Predictions of a model fitted to DFT (not simulated directly)

crystalline TaZrC2 on amorphous ZrO2
functional: ML-r2SCAN
remark: a learned potential made the glass; this method failed a lab check
effective work function (EWF): 3.87 eV

tetragonal Ba2Ag3GaAl4 intermetallic [P-4m2]
functional: ML-r2SCAN
heat of formation: -0.27 eV/atom

Be2GeO4 [Pmn21]
functional: ML-r2SCAN
static k value: 6.8

hexagonal Y5Sn3As (yttrium tin arsenide) [P63/mcm]
functional: ML-r2SCAN
heat of formation: -1.09 eV/atom

tetragonal HfOSe(001) [P4/nmm]
functional: ML-r²SCAN+rVV10
surface energy γ: 0.33 J/m2

monoclinic Mo4Zn13Si4 (molybdenum zinc silicide) [C2/m]
functional: ML-r2SCAN
remark: without LO-TO splitting
highest optical phonon frequency at Γ: 393 cm⁻¹

amorphous Ge28Sb9Si11Se52
functional: ML-HSE06
remark: a learned potential made the glass
estimated band gap excluding tail states: 1.94 eV

orthorhombic Cr2VBO6(010) [Pnma]
functional: ML-r2SCAN
ionization potential: 4.90 eV

ZnO-In2O3-WO3-SnO2 glass (molar ratio 55.5:15.6:18.5:10.4)
functional: ML-r²SCAN with HSE06's shift
remark: a learned potential made the glass; this method failed a lab check
estimated Tauc gap energy E_T: 3.16 eV

CdTm2S4 thiospinel, at T = 300 K
functional: ML-r2SCAN
k_L (no isotope scattering): 6.5 W m-1 K-1

tetragonal LaPd4P2 (lanthanum palladium phosphide) [P42/mnm], (201) face
functional: ML-r2SCAN
surface energy γ: 1.16 J/m2

cubic Ba2InOsO6 (barium indium osmium oxide) [Fm-3m]
functional: ML-r²SCAN and HSE06
high-frequency relative permittivity: 4.87